{"compound": "orthorhombic VO(ZnO4)", "space_group": "Pnma", "method": "ML-r²SCAN+U", "widest phonon gap [cm-1]": 457}
{"compound": "tetragonal Nd10S19", "space_group": "P42/n", "method": "ML-r²SCAN+rVV10", "widest phonon gap [cm-1]": 32}
{"compound": "hexagonal Dy3NiGaSe7", "space_group": "P63", "method": "ML-r²SCAN", "widest phonon gap [cm-1]": 32}
{"compound": "monoclinic KH4C2PO6", "space_group": "P21", "method": "ML-r²SCAN", "widest phonon gap [cm-1]": 1134}
{"compound": "tetragonal Sr4Zr2Ga2O11", "space_group": "I-4", "method": "ML-r²SCAN", "widest phonon gap [cm-1]": 56}
{"compound": "monoclinic Zr18AlV4Si3Mo3", "space_group": "P2/m", "method": "ML-r²SCAN", "widest phonon gap [cm-1]": 22}
{"compound": "monoclinic Ni2SnGeTe2O12", "space_group": "C2/m", "method": "ML-r²SCAN+U", "widest phonon gap [cm-1]": 14}
{"compound": "monoclinic Cu2CoSi2", "space_group": "C2/m", "method": "ML-r²SCAN", "widest phonon gap [cm-1]": 18}
{"compound": "CaIn4LaS8", "space_group": "R3m", "method": "ML-r²SCAN+rVV10", "widest phonon gap [cm-1]": 14}
{"compound": "monoclinic Rb3BaCu7S6", "space_group": "C2/m", "method": "ML-r²SCAN", "widest phonon gap [cm-1]": 43}
{"compound": "monoclinic Sc4SiTe11Ir3", "space_group": "C2/m", "method": "ML-r²SCAN", "widest phonon gap [cm-1]": 37}
{"compound": "monoclinic MnHgO(PO4)", "space_group": "P21/c", "method": "ML-r²SCAN+U", "widest phonon gap [cm-1]": 196}
{"compound": "trigonal Mg5Ta4O15", "space_group": "P-3c1", "method": "ML-r²SCAN", "widest phonon gap [cm-1]": 24}
{"compound": "monoclinic Li2BaP2O7", "space_group": "C2/c", "method": "ML-r²SCAN", "widest phonon gap [cm-1]": 177}
{"compound": "tetragonal BaTbMn2In2B2", "space_group": "P4/mmm", "method": "ML-r²SCAN", "widest phonon gap [cm-1]": 171}
{"compound": "monoclinic ordered Cs0.5Li0.5Cl", "space_group": "C2/c", "method": "ML-r²SCAN+rVV10", "widest phonon gap [cm-1]": 76}
{"compound": "LiZnIrF6", "space_group": "P3m1", "method": "ML-r²SCAN", "widest phonon gap [cm-1]": 28}
{"compound": "monoclinic Ba9Sc6Ga20", "space_group": "Cm", "method": "ML-r²SCAN", "widest phonon gap [cm-1]": 11}
{"compound": "SnRhAs", "space_group": "P-62m", "method": "ML-r²SCAN", "widest phonon gap [cm-1]": 0}
{"compound": "orthorhombic PbTi(PO4)2", "space_group": "Amm2", "method": "ML-r²SCAN", "widest phonon gap [cm-1]": 189}
{"compound": "ScZnPO", "space_group": "R-3m", "method": "ML-r²SCAN", "widest phonon gap [cm-1]": 11}
{"compound": "La3BiSe2", "space_group": "Immm", "method": "ML-r²SCAN", "widest phonon gap [cm-1]": 5}
{"compound": "hexagonal Y3MnInSe7", "space_group": "P63", "method": "ML-r²SCAN", "widest phonon gap [cm-1]": 21}
{"compound": "monoclinic Cu2Ga2TeS3", "space_group": "C2", "method": "ML-r²SCAN", "widest phonon gap [cm-1]": 36}